# Approximate values from a learned model for known or invented materials (not simulated directly)

PbSnO3/Ba0.5Pb0.5Zr0.5Sn0.5O3 on SrTiO3(001); an ML model of a dielectric-dependent hybrid with spin–orbit coupling (remark: this method failed a lab check); CBM of Ba0.5Pb0.5Zr0.5Sn0.5O3 relative to PbSnO3 0.94 eV